Formula  Space group  Method  Result
orthorhombic ZnHf2O5  Cmcm  ML-r2SCAN, quasi-harmonic to first order  average linear CTE at room temperature (r2SCAN) 4.6 ×10⁻⁶ K⁻¹
orthorhombic AlSbSe3  Cmc21  ML-r2SCAN  mean linear CTE at room temperature 13.6 ×10⁻⁶ K⁻¹
Be6BN4  P3m1  ML-r2SCAN  mean linear CTE at room temperature 7.3 ×10⁻⁶ K⁻¹
K2LiBi  Cmcm  ML-r2SCAN, quasi-harmonic to first order  average linear CTE at room temperature (r2SCAN) 33.1 ×10⁻⁶ K⁻¹
Cu16PoB18S33  P2  ML-r2SCAN  mean linear CTE at room temperature 8.4 ×10⁻⁶ K⁻¹
orthorhombic BaHf4N5  Ibam  ML-r2SCAN  mean linear CTE at room temperature 7.0 ×10⁻⁶ K⁻¹
CdPO3  Pnma  ML-r2SCAN+U  mean linear CTE at room temperature 12.8 ×10⁻⁶ K⁻¹
monoclinic Mn3Ni2Bi3O12  P21  ML-r2SCAN+U  mean linear CTE at room temperature 9.3 ×10⁻⁶ K⁻¹